These calculated values have been blurred a little, so none is exact

formula  case  theory  binding energy (> 0 is attractive) for $\mathrm{Si_{Hf}}^{-}$ + $\mathrm{Si_{Hf}}^{-}$ ⇌ ($\mathrm{Si_{Hf}}$–$\mathrm{Si_{Hf}}$)$^{2-}$ [eV]
baddeleyite-type HfO$_{2}$  silicon–silicon defect pair ($\mathrm{Si_{Hf}}$–$\mathrm{Si_{Hf}}$)  approximate HSE  0.5